Q: What does ML-r2SCAN give for Ag3CdCu3 (space group C2/m)?
A: The formation energy is 0.07 eV/atom.

Task: estimate the ML-r2SCAN result for AlCo4Sc5 (space group P4/mmm).
Answer: formation energy -0.33 eV/atom

Q: What does ML-r2SCAN give for NbNiZr (space group P2_1/m)?
A: The formation energy is -0.21 eV/atom.

Task: estimate the ML-r2SCAN+rVV10 result for Bi10F3Se5Te (space group I-42m).
Answer: formation energy -0.61 eV/atom

Task: estimate the ML-r2SCAN+rVV10 result for C6H12ClNO3 (space group R-3).
Answer: formation energy -0.43 eV/atom

Task: estimate the ML-r2SCAN+rVV10 result for SiSeF8 (space group C2/c).
Answer: formation energy -2.63 eV/atom

Q: What does ML-r2SCAN+rVV10 give for Br2Cl4Co2H4S12 (space group C2/c)?
A: The formation energy is -0.28 eV/atom.

Task: estimate the ML-r2SCAN+U result for Ga2O5Ra2 (space group Fmmm).
Answer: formation energy -2.44 eV/atom

Task: estimate the ML-r2SCAN result for ErNZr3 (space group Pmn2_1).
Answer: formation energy -0.79 eV/atom

Q: What does ML-r2SCAN give for Sn3GeMo20 (space group P4/nmm)?
A: The formation energy is 0.00 eV/atom.

Q: What does ML-r2SCAN give for Sc3AgZn8 (space group R3m)?
A: The formation energy is -0.31 eV/atom.

Task: estimate the ML-r2SCAN result for AgF6RbSi (space group P312).
Answer: formation energy -2.92 eV/atom

Task: estimate the ML-r2SCAN+U result for RbGe3NbO9 (space group P-1).
Answer: formation energy -2.21 eV/atom

Task: estimate the ML-r2SCAN result for FNaO6Sr3Te (space group P2_1/m).
Answer: formation energy -2.58 eV/atom

Q: What does ML-rev-vdW-DF2 give for NbS (space group P-6m2)?
A: The formation energy is -1.07 eV/atom.

Task: estimate the ML-r2SCAN result for Al3AsGe13Sr2 (space group I-4m2).
Answer: formation energy -0.23 eV/atom